Surrogate-model predictions

cubic radium(110)/orthorhombic hafnium disilicide (021) interface; ML-r²SCAN+rVV10; work of separation: 1.69 J/m²
rhombohedral ZnPdF$_6$(0001)/orthorhombic strontium carbonate (100) interface; ML-r²SCAN+rVV10; work of separation: 0.85 J/m²
cubic mercury polonide (110)/cubic rubidium iodide (110) interface; ML-r²SCAN+rVV10 (remark: this method failed a lab check: work of separation); work of separation: 0.28 J/m²
hexagonal niobium diboride (0001)/cubic praseodymium dihydride (111) interface; ML-r²SCAN+rVV10; work of separation: 2.92 J/m²
rhombohedral NaHoS$_2$(0001)/cubic Ca$_3$BiN(110) interface; ML-r²SCAN+rVV10; work of separation: 1.3 J/m²
cubic HfMo$_2$(111)/hexagonal niobium disilicide (0001) interface; ML-r²SCAN+rVV10; work of separation: 5.08 J/m²
tetragonal Ta$_2$Ni(101)/hexagonal tantalum diboride (10-12) interface; ML-r²SCAN+rVV10; work of separation: 4.84 J/m²
rhombohedral sodium lutetium sulfide (10-14)/hexagonal magnesium telluride (11-20) interface; ML-r²SCAN+rVV10; work of separation: 0.41 J/m²
zirconium(0001) on calcite-structured magnesium carbonate (10−14); ML-r²SCAN+rVV10 (remark: this method failed a lab check: a work of adhesion's change between two substrates); work of separation: 0.91 J/m²
P4/nmm Ta2Se(001) on R-3m LaCuO2(11-20); ML-r²SCAN+rVV10 (remark: this method failed a lab check: work of separation); work of separation: 0.45 J/m²
cubic palladium(110)/rhombohedral SrNiF$_6$(11-20) interface; ML-r²SCAN+rVV10 (remark: this method failed a lab check: work of separation); work of separation: 1.53 J/m²
P-6m2 MoC(10-10) on Cmcm SnSe(010); ML-r²SCAN+rVV10 (remark: this method failed a lab check: work of separation); work of separation: 0.93 J/m²
monoclinic Pd$_5$B$_2$(201)/cubic palladium(111) interface; ML-r²SCAN+rVV10; work of separation: 3.4 J/m²
titanium disilicide (001) (Cmcm)/orthorhombic dinickel silicide (101) interface; ML-r²SCAN+rVV10; work of separation: 3.49 J/m²
hexagonal Pd$_2$Ge(11-21)/trigonal tellurium(10-10) interface; ML-r²SCAN+rVV10 (remark: this method failed a lab check: work of separation); work of separation: 1.06 J/m²
tetragonal tungsten monoboride (001)/orthorhombic zirconium digermanide (021) interface; ML-r²SCAN+rVV10; work of separation: 2.47 J/m²
nickel(111) on B-terminated aluminium diboride-structured niobium diboride (0001); ML-r²SCAN+rVV10 (remark: this method has passed no lab check, and failed one on pairs that react); work of separation: 4.73 J/m²
trigonal ditantalum nitride (0001)/hexagonal Pt$_2$B(0001) interface; ML-r²SCAN+rVV10; work of separation: 6.04 J/m²
calcium(111) on antifluorite-structured sodium oxide (110); ML-r²SCAN+rVV10 (remark: this method failed a lab check: a work of adhesion's change between two substrates); work of separation: 1.05 J/m²
cubic radium(100)/tantalum nitride (10-10) (P-6m2) interface; ML-r²SCAN+rVV10; work of separation: 1.37 J/m²
P-3m1 Ta2C(01-11) on Pm-3m Ba3SnO(110); ML-r²SCAN+rVV10; work of separation: 1.37 J/m²
Cmce CoGe2(110) on F-43m CdS(110); ML-r²SCAN+rVV10 (remark: this method failed a lab check: work of separation); work of separation: 1.25 J/m²
P42/ncm AuI(001) on P3121 Se(10-10); ML-r²SCAN+rVV10; work of separation: 0.19 J/m²
Fm-3m MgS(100) on P4/nmm WO3(001); ML-r²SCAN+rVV10; work of separation: 0.55 J/m²
cubic iron rhodium (110)/hafnium oxide (110) (Pca2$_1$) interface; ML-r²SCAN+rVV10 (remark: this method failed a lab check: work of separation); work of separation: 1.84 J/m²
Fd-3m MgCu2(111) on P63/mmc NbSe2(0001); ML-r²SCAN+rVV10; work of separation: 1.57 J/m²
cubic aluminum phosphide (110)/cubic rubidium selenide (110) interface; ML-r²SCAN+rVV10; work of separation: 0.79 J/m²
cubic Mo$_3$Al$_2$C(100)/cubic V$_3$Ge(100) interface; ML-r²SCAN+rVV10; work of separation: 4.87 J/m²
orthorhombic dicobalt silicide (101)/monoclinic gallium oxide (100) interface; ML-r²SCAN+rVV10 (remark: this method failed a lab check: work of separation); work of separation: 1.34 J/m²
P42/mnm TaO2(110) on Pnma PtGe(011); ML-r²SCAN+rVV10; work of separation: 1.15 J/m²
cubic hafnium dodecaboride (111)/rhombohedral gallium oxide (0001) interface; ML-r²SCAN+rVV10 (remark: this method failed a lab check: work of separation); work of separation: 2.08 J/m²
Cmcm HfSi2(001) on Fm-3m TbN(100); ML-r²SCAN+rVV10 (remark: this method failed a lab check: work of separation); work of separation: 2 J/m²